# ML estimates (not simulated directly)

tetragonal NaAlS2 [No. 122] / ML-r2SCANh / formation enthalpy -1.46 eV/atom
orthorhombic Ba3Ir3In [No. 63] / ML-DFT (r2SCAN) / formation enthalpy -0.29 eV/atom
Li2BeTiO4 [I-4] / ML-DFT (r2SCAN) / formation enthalpy -2.83 eV/atom
hexagonal Hf6AlV5B20 [No. 189] / ML-DFT (r2SCAN) / formation enthalpy -0.87 eV/atom
AuNb2S4 [R-3m] / ML-r2SCAN+rVV10 / formation enthalpy -1.04 eV/atom
orthorhombic Ba3Zn22Sb3 [No. 71] / ML-DFT (r2SCAN) / formation enthalpy -0.21 eV/atom
monoclinic SrTaGa2Ag2Mo [No. 10] / ML-DFT (r2SCAN) / formation enthalpy -0.16 eV/atom
triclinic RbCuGe2TeS [No. 1] / ML-DFT (r2SCAN) / formation enthalpy -0.42 eV/atom
tetragonal ZrCu2Ag4 [No. 139] / ML-DFT (r2SCAN) / formation enthalpy 0.02 eV/atom
tetragonal La31RuO32Se16 [No. 99] / ML-DFT (r2SCAN) / formation enthalpy -3.23 eV/atom
cubic RhPd3Al8 [No. 221] / ML-DFT (r2SCAN) / formation enthalpy -0.70 eV/atom
monoclinic PtN2Ge2 [No. 12] / ML-r2SCAN+rVV10 / formation enthalpy -0.08 eV/atom